According to ML-r2SCAN+rVV10, the Pnma antimony selenide (101)/R-3c alumina(0001) interface has a dipole-induced potential shift at the interface of -0.41 eV.
At the ML-r2SCAN+rVV10 level, P-4m2 InGaAs2(112) [zincblende (110)] on Cmc21 Al4CO4(010) shows a dipole-induced potential shift at the interface of -0.15 eV.
According to ML-r2SCAN+rVV10, the P-3m1 thulium oxysulfide (0001)/Pn-3m SiC2N4(110) interface, fit 3 has a dipole-induced potential shift at the interface of -0.71 eV.
At the ML-r2SCAN+rVV10 level, the Pnma strontium hafnate (001)/F-43m gallium arsenide (100) interface, fit 2 shows a dipole-induced potential shift at the interface of -1.16 eV.
According to ML-r2SCAN+rVV10, the Fd-3m YPt2(110)/R-3 barium hexafluorostannate (01-12) interface has a dipole-induced potential shift at the interface of -0.30 eV.
At the ML-r2SCAN+rVV10 level, Pm-3m TiIr3(110) on C2/c VS4(010) shows a dipole-induced potential shift at the interface of -0.12 eV.
According to ML-r2SCAN+rVV10, the P63/mmc ScAl3C3(0001)/Pnma YCuS2(001) interface, fit 2 has a dipole-induced potential shift at the interface of -1.81 eV.
According to ML-r2SCAN+rVV10, the Pnma beryllium aluminate (100)/C2/m gallium oxide (100) interface has a dipole-induced potential shift at the interface of -0.30 eV.
According to ML-r2SCAN+rVV10, the P-3m1 zirconium disulfide (0001)/P4/nmm praseodymium oxychloride (001) interface has a dipole-induced potential shift at the interface of -0.15 eV.
At the ML-r2SCAN+rVV10 level, the F-43m zinc sulfide (110)/Cmce Bi2TeO6(010) interface, fit 2 shows a dipole-induced potential shift at the interface of -0.03 eV.
According to ML-r2SCAN+rVV10, the P63/mmc Ta3AlC2(0001)/Cmcm CaPtO3(010) interface has a dipole-induced potential shift at the interface of -0.05 eV.
According to ML-r2SCAN+rVV10, the P63/mmc nickel antimonide (0001)/I-42d magnesium silicon arsenide (110) interface has a dipole-induced potential shift at the interface of 0.02 eV.